formula; space group; system; theory; energy of formation [eV]
orthorhombic MoAl2N; #36; neutral V_N defect, under nitrogen-rich conditions; ML-r²SCAN; 2.55